Predictions of a model fitted to DFT for materials that may not exist (not first-principles results).

Within ML-r2SCAN, amorphous Ga47Al32Y13In8 oxide (remark: a learned potential made the glass) is found to have a static dielectric constant of 12.
Within ML-r2SCAN, amorphous Si60B37Zr3 oxide (remark: a learned potential made the glass) is found to have a static dielectric constant of 3.8.
Within ML-r2SCAN, amorphous Si56Ga44 oxide (remark: a learned potential made the glass) is found to have a static dielectric constant of 6.1.
a-Ti₂₉.₄Al₅.₆O₆₀.₄N₄.₅ was studied in ML-r2SCAN (remark: a learned potential made the glass), where its static dielectric constant equals 28.
a-Ti₂₇.₃Hf₆O₆₆.₇ was studied in ML-r2SCAN (remark: a learned potential made the glass), where its static dielectric constant equals 29.
a-BiBaSe (atomic ratio Bi:Ba:Se = 14:10:76) was studied in ML-r2SCAN (remark: a learned potential made the glass), where its static dielectric constant equals 17.
Within ML-r2SCAN, a-TaGeS (atomic ratio Ta:Ge:S = 42:41:17) (remark: a learned potential made the glass) is found to have a static dielectric constant of 20.
amorphous Ta88Si8Hf4 oxide was studied in ML-r2SCAN (remark: a learned potential made the glass), where its static dielectric constant equals 17.
a-PbGeAs (atomic ratio Pb:Ge:As = 39:25:36) was studied in ML-r2SCAN (remark: a learned potential made the glass), where its static dielectric constant equals 27.
a-GeSbSeS (atomic ratio Ge:Sb:Se:S = 9:21:54:16) was studied in ML-r2SCAN (remark: a learned potential made the glass), where its static dielectric constant equals 15.
Within ML-r2SCAN, a-Si₂₅.₄P₄.₆Hf₂.₆O₆₇.₄ (remark: a learned potential made the glass) is found to have a static dielectric constant of 4.4.
Within ML-r2SCAN, amorphous Fe68Na14Si11Zr7 oxide (remark: a learned potential made the glass) is found to have a static dielectric constant of 12.
amorphous Si94Nb6 oxide was studied in ML-r2SCAN (remark: a learned potential made the glass), where its static dielectric constant equals 4.0.
a-InAlTe (atomic ratio In:Al:Te = 39:14:47) was studied in ML-r2SCAN (remark: a learned potential made the glass), where its static dielectric constant equals 22.
a-Zr₃₅.₇Al₂.₃O₃₆.₆N₂₅.₄ was studied in ML-r2SCAN (remark: a learned potential made the glass), where its static dielectric constant equals 28.
Within ML-r2SCAN, a-W₁₅.₉Ca₁₁.₅Si₄.₅O₆₈.₂ (remark: a learned potential made the glass) is found to have a static dielectric constant of 10.